Estimated by a model fitted to DFT

* HfO2 (Pca21), interstitial H next to interstitial vanadium (V, which isn't a vacancy): ML-estimated HSE E$_{bind}$ (isolated defects minus complex) for $\mathrm{H_{i}}^{+1}$ + $\mathrm{vanadium_{i}}^{+3}$ -> ($\mathrm{H_{i}}$-$\mathrm{vanadium_{i}}$)$^{+4}$ -0.34 eV